## Cmc21 Si2N2O(110) on P-4m2 AlInP2(112) [zincblende (110)]
ML-r2SCAN+rVV10 results
interface dipole: 0.28 eV

## Pm-3m SrTiO3(100) on R-3m Bi2Te2Se(0001)
ML-r2SCAN+rVV10 results
interface dipole: 0.29 eV

## orthorhombic Rb2PtS2(011)/hexagonal BaAgSb(11-20) stack, coincidence cell 2
ML-r2SCAN+rVV10 results
interface dipole: -1.74 eV

## orthorhombic InS(100)/orthorhombic Ge2ON2(100) stack
ML-r2SCAN+rVV10 results
interface dipole: -2.31 eV

## Fd-3m La2Sn2O7(100) on Pnnm InS(010)
ML-r2SCAN+rVV10 results
interface dipole: -2.39 eV

## bct In(001)/tetragonal Pb2ZrTiO6(110) [perovskite (100)] stack
ML-r2SCAN+rVV10 results
interface dipole: 0.74 eV

## cubic BaF2(110)/tetragonal CaMoO4(001) stack
ML-r2SCAN+rVV10 results
interface dipole: -1.65 eV

## Pnma Pt3Ge2(001) on Cmc21 Cs2S3(010), fit 2
ML-r2SCAN+rVV10 results
interface dipole: 2.61 eV